Crystal & Functional & Remark & Electron Schottky barrier [eV] \\
\hline
In(101)/1L ZrS$_{3}$ contact & ML-r2SCAN+rVV10 with HSE06 band edges & this method failed a lab check & 0.04 \\
Co(0001)/1L GeSe contact & ML-r2SCAN+rVV10 with HSE06 band edges & this method failed a lab check & 0.98 \\
TiN(110)/1L MoSSe (Se side down) contact & ML-r2SCAN+rVV10 with HSE06 band edges & this method failed a lab check & 0.46 \\
PdBi$_{2}$/1L SnS$_{2}$ contact & ML-r2SCAN+rVV10 with HSE06 band edges & this method failed a lab check & 0.17 \\